ML estimates for known or invented materials (not first-principles results).

ML-r2SCAN+rVV10 with HSE06 band edges run on Fm-3m Ag(111) on Pnnm PtO2(110) (remark: this method failed a lab check) finished: Schottky barrier Φ_n = 1.03 eV
ML-r2SCAN+rVV10 run on Zn₆Hg₉SeS₁₄ [P2₁, #4] finished: isotopically pure average lattice thermal conductivity at room temperature (r2SCAN, BTE) = 0.54 W/(m K)